Predictions of a model fitted to DFT for materials that may not exist (not first-principles results):

When P6₃/mmc TlInS₂(10-12) on top of P4mm BaTiO₃(100), coincidence cell 2 is calculated with ML-r2SCAN+rVV10 with HSE06 band edges, the VBM of TlInS₂ relative to BaTiO₃ is 2.01 eV.

We ran ML-r2SCAN+rVV10 with HSE06 band edges on Fm-3m NaH(100) on top of P6₃mc CdS(10-10) and found that its VBM of NaH relative to CdS is -0.64 eV.

We ran ML-r2SCAN+rVV10 with HSE06 band edges on C2/m Zn2V2O7(110) on Pnma Sr2Si(100) and found that its VBM of Zn₂V₂O₇ relative to Sr₂Si is -3.10 eV.

We ran ML-r2SCAN+rVV10 with HSE06 band edges on P-3m1 Ac₂O₃(0001) on top of P4₂/mnm TiO₂(110), coincidence cell 2 and found that its VBM of Ac₂O₃ relative to TiO₂ is 0.69 eV.

We ran ML-r2SCAN+rVV10 with HSE06 band edges on Fm-3m NaBr(100) on top of F-43m GaP(100) and found that its VBM of NaBr relative to GaP is -2.52 eV.

We ran ML-r2SCAN+rVV10 with HSE06 band edges on I23 Bi₁₂SiO₂₀(110) on top of Pn-3m SiC₂N₄(111) and found that its VBM of Bi₁₂SiO₂₀ relative to SiC₂N₄ is 0.14 eV.

We ran ML-r2SCAN+rVV10 with HSE06 band edges on Pnma GdAlO₃(001) on top of Fm-3m PbTe(110) (remark: 4f levels left out) and found that its VBM of GdAlO₃ relative to PbTe is -2.91 eV.

When R-3m NaYS2(0001) on F-43m CdS(110) is calculated with ML-r2SCAN+rVV10 with HSE06 band edges, the VBM of NaYS₂ relative to CdS is 0.86 eV.

We ran ML-r2SCAN+rVV10 with HSE06 band edges on F-43m TiNiSn(100) on P41212 SiO2(001) and found that its VBM of TiNiSn relative to SiO₂ is 3.99 eV.

We ran ML-r2SCAN+rVV10 with HSE06 band edges on R-3m RbSmO₂(0001) on top of Pnma La₂TiO₅(001) (remark: 4f levels left out) and found that its VBM of RbSmO₂ relative to La₂TiO₅ is 3.13 eV.

When R-3m NaRhO2(0001) on I41/a ZrGeO4(001) is calculated with ML-r2SCAN+rVV10 with HSE06 band edges, the VBM of NaRhO₂ relative to ZrGeO₄ is 4.25 eV.

When I-4 ZnIn₂Se₄(100) on top of F-43m AlAs(110), coincidence cell 2 is calculated with ML-r2SCAN+rVV10 with HSE06 band edges, the VBM of ZnIn₂Se₄ relative to AlAs is -0.43 eV.